Values estimated by a neural network.

Mn$_2$Ir (No. 63)
functional: ML-r²SCAN
E$_f$: -0.38 eV per atom

InAs0.9375Sb0.0625/In0.6875Al0.0625Ga0.25As0.75Sb0.25 on GaSb(110)
functional: ML-HSE06 with spin–orbit coupling
remark: this method failed a lab check
conduction band offset ΔE$_c$ (positive if lower in InAs$_{0.9375}$Sb$_{0.0625}$): 0.14 eV

NH4VBr3 (P63)
functional: ML-r²SCAN+U+rVV10
effective mass of holes: 9.8 m_0

SrMgO$_2$ (No. 152)
functional: ML-r²SCAN0
remark: without LO-TO splitting
highest Γ-point phonon frequency: 708 1/cm

Na$_2$ZnSn (110) surface (No. 63)
functional: ML-r²SCAN
work function Φ: 2.93 eV

MoAs$_2$S (001) surface (No. 2)
functional: ML-vdW-DF-cx
work function Φ: 4.81 eV

BaCuScTeS$_2$ (No. 32)
functional: ML-r²SCAN+rVV10
electron effective mass: 0.76 m_0

BaSi on top of ZnS (001)
functional: ML-r²SCAN with HSE06 band edges
remark: this method failed a lab check
n-type Schottky barrier height: 0.75 eV

Fddd TiSi2(001) on Pca21 HfO2(110), fit 2
functional: ML-r²SCAN+rVV10 with HSE06 band edges
remark: this method failed a lab check
n-type Schottky barrier height: 1.92 eV

TaO$_2$ (100)/Ge (111) stack
functional: ML-r²SCAN+rVV10
remark: this method failed a lab check
work per unit area to separate the interface into two free surfaces: 1.18 J/m^2

YIr on top of diamond (100)
functional: ML-r²SCAN with HSE06 band edges
remark: this method failed a lab check
n-type Schottky barrier height: 4.46 eV

VIr on top of InAlAs$_2$ (110)
functional: ML-r²SCAN
specific interfacial energy: 1.13 J/m^2